{"formula": "amorphous P0.6Hf0.4O deposited on 1L MoTe2", "xc": "ML-r²SCAN with hybrid band edges", "remark": "a learned potential made the glass; this method failed a lab check", "electron injection barrier [eV]": 1.18}
{"formula": "TiV2N3(013)", "sg": "Immm, No. 71", "xc": "ML-r2SCAN", "vacuum work function [eV]": 3.27}
{"formula": "non-crystalline Ge0.39Sb0.06Te0.55", "xc": "an ML model of a learned potential", "density ρ [g/cc]": 5.59}
{"formula": "Mg in Ag at 600 K", "xc": "ML-r2SCAN", "Gibbs free energy of grain boundary segregation [eV]": -0.14}
{"formula": "Cs2Mn2VO4(AsO4)", "sg": "Cmmm, No. 65", "xc": "ML-r²SCAN+U", "B_0 [GPa]": 48.6}
{"formula": "AlGe7N8", "sg": "Fm-3m, No. 225", "case": "N vacancy migration, path: the easiest", "xc": "ML-r²SCAN on a learned potential's paths", "diffusion barrier [eV]": 2.06}
{"formula": "Mg4In3Ga2As2C", "sg": "Amm2, No. 38", "xc": "ML-r2SCAN", "formation enthalpy [eV atom⁻¹]": -0.23}
{"formula": "non-crystalline Ba0.43Ti0.24Zr0.2Si0.13O1.57", "xc": "ML-r2SCAN", "remark": "a learned potential made the glass", "DC dielectric constant": 14.9}
{"formula": "Be2CdBN3", "sg": "P63/mmc, No. 194", "case": "neutral N monovacancy, under nitrogen-rich conditions", "xc": "ML-r2SCAN", "ΔE_f [eV]": 2.72}
{"formula": "In2AlSnSe6", "sg": "C2/c", "xc": "ML-r²SCAN+rVV10", "ħω_p [eV]": 1.18}
{"formula": "non-crystalline In0.09As0.37Sb0.24S0.3", "xc": "ML-r2SCAN", "remark": "a learned potential made the glass", "DC dielectric constant": 24.5}
{"formula": "ordered CaTe0.25Se0.75", "sg": "P2/c, No. 13", "xc": "ML-r²SCAN and r²SCAN+rVV10", "high-frequency dielectric constant ε_∞": 5.32}
{"formula": "CsNaThF6", "sg": "P-3, No. 147", "xc": "ML-HSE06", "high-frequency dielectric constant ε_∞": 2.14}
{"formula": "Na9Ca9La15SiO38", "sg": "I41/acd, No. 142", "xc": "ML-HSE06", "static dielectric constant": 17.5}
{"formula": "amorphous Sb20Si17Te35Se28", "xc": "ML-r²SCAN+D3", "remark": "a learned potential made the glass", "energy of formation (E_form) [eV atom⁻¹]": -0.14}
{"formula": "Ra2AmTaO6", "sg": "I4/m", "xc": "ML-HSE06", "predicted electronic band gap [eV]": 2.90}
{"formula": "crystalline Pd3Sn on amorphous ZrO2, with 2 O/nm² at the interface", "xc": "ML-r2SCAN", "remark": "a learned potential made the glass", "work of separation W_sep without relaxation [J/m2]": 1.86}
{"formula": "Zr4GaGe7", "sg": "Pmm2", "case": "(112) surface", "xc": "ML-r2SCAN", "vacuum work function [eV]": 4.24}
{"formula": "Zr15MoGe16", "sg": "Cm, No. 8", "xc": "ML-r2SCAN", "B_0 [GPa]": 132}
{"formula": "Ca4Cu3In", "sg": "Pmm2, No. 25", "xc": "ML-r2SCAN", "ħω_p [eV]": 3.98}
{"formula": "BiCuNiSe3", "sg": "P212121, No. 19", "case": "interstitial Cu (Cu_i) diffusion, ion charge: 1, path: the easiest", "xc": "ML-r²SCAN+rVV10 on a learned potential's paths", "diffusion barrier [eV]": 0.21}
{"formula": "In6Ga9O20", "sg": "C2/c", "xc": "ML-r2SCAN", "average electron effective mass [m_e]": 1.14}
{"formula": "Ba2Sr2In9HgPt2", "sg": "Pnma, No. 62", "xc": "ML-r2SCAN", "modulus of rigidity [GPa]": 26.8}
{"formula": "TaCr4Ti5", "sg": "P4/mmm", "xc": "ML-r2SCAN", "B_0 [GPa]": 115}
{"formula": "K5Si5As3P2Se5", "sg": "P21/c, No. 14", "xc": "ML-r2SCAN", "modulus of rigidity [GPa]": 10.3}
{"formula": "Sc5Ge3", "sg": "P63/mcm, No. 193", "case": "Sc/Ge site exchange, charge: 0", "xc": "ML-r2SCAN", "antisite pair formation energy (nearby sites) [eV]": 5.01}
{"formula": "Zn(BF4)2", "sg": "P1, No. 1", "xc": "ML-r²SCAN+rVV10", "formation enthalpy [eV atom⁻¹]": -2.95}
{"formula": "ScAl3–AlGaN2 (0001) interface", "xc": "ML-r2SCAN", "areal energy density of the interface [J/m2]": 0.12}
{"formula": "cubic NaF (100)/cubic GaSb (100) heterojunction, lattice match 2", "xc": "ML-r²SCAN+rVV10 with HSE06 band edges", "E_v(NaF) - E_v(GaSb) [eV]": -5.88}
{"formula": "InAlSe3", "sg": "P61", "case": "(11-20) surface", "xc": "ML-r²SCAN+rVV10", "surface formation energy [J/m2]": 0.53}
{"formula": "YSb on Si(001), with segregated Au", "xc": "ML-r2SCAN", "areal energy density of the interface [J/m2]": 0.88}
{"formula": "Mn4P6ON12", "sg": "I-43m, No. 217", "xc": "ML-r2SCAN", "r2SCAN high-frequency relative permittivity": 4.38}